Surrogate-model predictions for possibly hypothetical materials.

ML-r²SCAN+rVV10 gives bilayer RbTi2O4(OH) (remark: this method failed a lab check) an interfacial work of separation of 0.43 J m-2.
ML-r²SCAN+rVV10 gives bilayer NiTeSi (remark: this method failed a lab check) an interfacial work of separation of 0.46 J m-2.
ML-r²SCAN+rVV10 gives bilayer AcHCl (remark: this method failed a lab check) an interfacial work of separation of 0.28 J m-2.
ML-r²SCAN+rVV10 gives bilayer NiGa2S4 (remark: this method failed a lab check) an interfacial work of separation of 0.27 J m-2.
ML-r²SCAN+rVV10 gives bilayer PdSeO3 (remark: this method failed a lab check) an interfacial work of separation of 0.41 J m-2.
ML-r²SCAN+rVV10 gives bilayer NbOI (remark: this method failed a lab check) an interfacial work of separation of 0.28 J m-2.
ML-r²SCAN+rVV10 gives bilayer ScSe3 (remark: this method failed a lab check) an interfacial work of separation of 0.38 J m-2.
ML-r²SCAN+rVV10 predicts that bilayer LuOBr (remark: this method failed a lab check) has an interfacial work of separation of 0.27 J m-2.